Ga1 O6 Pb1 Sr1 Ta1 (11-26) surface [No. 146], from the bulk band edges by ML-HSE06 hybrid DFT -> valence band maximum below the vacuum level 6.70 eV